Rough figures, taken from calculations and perturbed at random

Ti substituting for Ga and the Al-on-Ga substitution on neighbouring sites in β-Ga2O3 [C2/m] was studied in approximate HSE06, where its ε(+1/0) above the valence band maximum equals 3.08 eV.
Mobile interstitial Br in charge state -1 in GeO2 (α-quartz) was studied in approximate HSE06, where its diffusion barrier (along [0 0 1]) equals 0.4 eV.
Within approximate HSE06, a C_N substitution paired with carbon substituting for nitrogen in bulk hexagonal BN is found to have a binding energy (positive if they attract) (C_N(-1) + C_N(0) → C_N–C_N(-1)) of 0.07 eV.
A complex of one H atom in an interstitial position and the H_i defect at nearest-neighbour separation in 4H-SiC [P63mc] was studied in approximate HSE06, where its E(0/-2) − E_VBM equals 2.42 eV.
Within approximate HSE06, one Se atom in place of a host S atom adjacent to the P-on-S substitution in molybdenite (MoS2) [P63/mmc] (remark: P_S–Se_S(-1) has its parts in two layers) is found to have a binding energy of the pair in charge state -1 of -0.09 eV.
Within approximate HSE06, a N atom occupying an O site beside Mg substituting for Al in rhombohedral LaAlO3 (remark: Mg_Al–N_O(+1) has rearranged away from the named sites; the host may rearrange around Mg_Al–N_O(+1)) is found to have a +1/-1 level below the conduction band minimum of 3.5 eV.
The first-neighbour pair formed by the Sn-on-Ga substitution and an interstitial F atom in wurtzite GaN [P63mc] was studied in approximate HSE06, where its ε(+1/0) referenced to the valence band edge equals 0.26 eV.
Within approximate HSE06, a single C atom replacing O in the first coordination shell of one Cu atom in an interstitial position in monoclinic HfO2 (remark: the host may rearrange around C_O–Cu_i(-3); a level of C_O–Cu_i may be missing) is found to have a complex binding energy, C_O(-2) + Cu_i(-1) → C_O–Cu_i(-3) of 0.68 eV.